compound; space group; system; functional; remark; result
CeCr2Si2; I4/mmm, no. 139; -; ML-r2SCAN, quasi-harmonic to first order; -; mean linear thermal expansion coefficient at 300 K from r2SCAN 10.4 ppm/K
Hg2AcAgAsBr5; P-3m1, no. 164; -; ML-HSE; -; predicted VBM–CBM gap 2.17 eV
AgCuGaSSe2; Cc, no. 9; -; ML-r²SCAN; -; bulk elastic modulus 65 GPa
Na3SrMnN3 (10-11) surface; R-3, no. 148; -; ML-r²SCAN; -; surface energy γ 0.54 J/m^2
NdPt2Si2 (103) surface; P4/nmm, no. 129; -; ML-r²SCAN; -; work function Φ 4.09 eV
Hf3Zr9MoW3N24; P2_1/c, no. 14; -; ML-r²SCAN; -; bulk elastic modulus 220 GPa
HfNbGaC; P-3m1; (0001) surface; ML-r²SCAN; -; r2SCAN Ead(CO) -3.27 eV
cubic AlF3 (100) surface; -; -; ML-r²SCAN; -; valence band maximum below the vacuum level 10.08 eV
fcc lead(100)/cubic cadmium sulfide (110) junction; -; -; ML-r2SCAN+rVV10; this method failed a lab check; work per unit area to separate the interface into two free surfaces 0.49 J/m^2
BaCaOS; Imm2; -; ML-r²SCAN; -; electronic part of the relative permittivity (εel) 4.06
Zr3Si (211) surface; Pm-3n, no. 223; -; ML-GGA-PBEsol; -; work function Φ 3.60 eV
ordered BeTe0.875Se0.125; F-43m, no. 216; Be diffusion via vacancies, ion charge: 2, path: the easiest; ML-r2SCAN+rVV10 on a learned potential's paths; -; migration barrier 1.62 eV